# Output of a DFT surrogate for possibly hypothetical materials

ML-r²SCAN+rVV10 gives a (310)-oriented surface of In<sub>2</sub>AlN<sub>3</sub> (Cmc2<sub>1</sub>) a surface energy of 2.0 J/m². ML-HSE06 on a learned potential's paths predicts that vacancy-mediated Cd self-diffusion in CdS (F-43m) (ion charge: 2, path: the easiest) has a migration barrier of 0.9 eV. ML-r²SCAN+rVV10 with HSE06 band edges predicts that the hexagonal CdS (11-20)/cubic MgSe (100) heterojunction has a valence offset (film less substrate) of -0.6 eV. ML-r²SCAN+rVV10 gives Ir (111) on a Ti<sub>5</sub>Si<sub>3</sub> (10−10) substrate (remark: this method failed a lab check) a work of separation of 5.3 J/m². ML-r²SCAN+rVV10 predicts that fcc Al (100) grown on tetragonal Ba<sub>2</sub>CaWO<sub>6</sub> (001) (remark: this method failed a lab check) has a work of separation of 1.4 J/m². ML-DFT (r2SCAN) predicts that Cu<sub>5</sub>MoN<sub>2</sub>O<sub>13</sub> (C2/c) has a hole mass of 10 m_e. ML-r²SCAN+rVV10 gives Ag<sub>2</sub>PbPuBr<sub>8</sub> (P-1) a mean electron mass of 19 electron masses. ML-r²SCAN+rVV10 with HSE06 band edges gives Ru (0001) on a ZnGa<sub>2</sub>O<sub>4</sub> (001) substrate an electron barrier of 1.2 eV. ML-r²SCAN+rVV10 predicts that a-SiO<sub>2</sub>–B<sub>2</sub>O<sub>3</sub>–In<sub>2</sub>O<sub>3</sub> (78.8 mol% SiO<sub>2</sub>, 12.7 mol% B<sub>2</sub>O<sub>3</sub>, 8.5 mol% In<sub>2</sub>O<sub>3</sub>) (remark: a learned potential made the glass) has a Young's modulus of 55 GPa. ML-r²SCAN+rVV10 predicts that Sc<sub>2</sub>Pt<sub>2</sub>In (P4/mbm) has an estimated band gap of 0.0 eV. ML-DFT (r2SCAN) predicts that a-Sn<sub>25</sub>As<sub>37</sub>Te<sub>23</sub>Se<sub>15</sub> (at.%) (remark: a learned potential made the glass) has a static dielectric constant of 30. ML-r²SCAN+rVV10 gives a two-layer Zr<sub>3</sub>Se<sub>4</sub> slab (remark: this method failed a lab check) a work of separation of 0.37 J/m². ML-HSE06+SOC gives In0.25Al0.75As/Al0.5Ga0.5As0.75Sb0.25 on In0.25Ga0.75As(001) (remark: this method failed a lab check) a hole barrier from the first layer into the second of -0.5 eV. ML-r²SCAN+rVV10 with HSE06 band edges predicts that an orthorhombic CuTe (001)/cubic SiC<sub>2</sub>N<sub>4</sub> (100) stack (remark: this method failed a lab check) has an electron barrier of 3.1 eV. ML-DFT (r2SCAN) predicts that MgTiZnTe<sub>2</sub>S<sub>2</sub> (P23) has a shear modulus of 16 GPa. ML-r²SCAN+rVV10 gives amorphous In51Ga19Zn17Si13 oxide (remark: a learned potential made the glass) a Young's modulus of 100 GPa.